Sr3Ta6Ge4O26 (P-62m), at 300 K by ML-DFT (r2SCAN) -> wave-like tunneling share of κ_L in percent 49
As6 Ba1 O24 Zr4 (R3̄, rhombohedral), at a temperature of 300 K by ML-DFT (r2SCAN) -> wave-like tunneling share of κ_L in percent 53